Properties predicted by machine learning for known or invented materials

When amorphous Si55Sr34Mo11 oxynitride with 49% N is calculated with ML-DFT-r2SCAN (remark: a learned potential made the glass), the static dielectric constant is 11.3.

We ran ML-DFT-r2SCAN on amorphous Ti55Si30Hf15 oxide (remark: a learned potential made the glass) and found that its static dielectric constant is 14.9.

We ran ML-DFT-r2SCAN on glassy Ti70N30 (ρ = 2.700 g/cm³) (remark: a learned potential made the glass) and found that its static dielectric constant is 16.7.

When glassy 68.4SiO2–31.6Bi2O3 (mol%) is calculated with ML-DFT-r2SCAN (remark: a learned potential made the glass), the static dielectric constant is 12.9.

When glassy 69ZnO–31SiO2 (mol%) is calculated with ML-DFT-r2SCAN (remark: a learned potential made the glass), the static dielectric constant is 9.3.

When glassy 35.1ZnO–34SnO2–27.8SiO2–3.1Ga2O3 (mol%) is calculated with ML-DFT-r2SCAN (remark: a learned potential made the glass), the static dielectric constant is 10.7.

When glassy 55TeO2–28GeO2–17ZnO (mol%) is calculated with ML-DFT-r2SCAN (remark: a learned potential made the glass), the static dielectric constant is 14.7.

When glassy 58.7ZnO–32.6SnO2–8.7In2O3 (mol%) is calculated with ML-DFT-r2SCAN (remark: a learned potential made the glass), the static dielectric constant is 14.7.

We ran ML-DFT-r2SCAN on glassy Zr41H28La15Ni16 (ρ = 2.298 g/cm³) (remark: a learned potential made the glass) and found that its static dielectric constant is 17.1.

When glassy Ge19Se67S14 is calculated with ML-DFT-r2SCAN (remark: a learned potential made the glass), the static dielectric constant is 7.18.

We ran ML-DFT-r2SCAN on glassy Hf0.72Zr0.25Bi0.03O1.186N0.533 (remark: a learned potential made the glass) and found that its static dielectric constant is 24.6.

When glassy 18.3In2O3–33.1SnO2–33.1PbO–15.4SiO2 (mol%) is calculated with ML-DFT-r2SCAN (remark: a learned potential made the glass), the static dielectric constant is 15.5.

When glassy Ge24Sb21Te29Se26 is calculated with ML-DFT-r2SCAN (remark: a learned potential made the glass), the static dielectric constant is 29.8.

We ran ML-DFT-r2SCAN on glassy 24.2Ta2O5–39.8HfO2–36SiO2 (mol%) (remark: a learned potential made the glass) and found that its static dielectric constant is 11.9.

When amorphous Ta56Sn31Te13 oxide is calculated with ML-DFT-r2SCAN (remark: a learned potential made the glass), the static dielectric constant is 16.8.

We ran ML-DFT-r2SCAN on glassy 88.9ZrO2–11.1Ta2O5 (mol%) (remark: a learned potential made the glass) and found that its static dielectric constant is 23.3.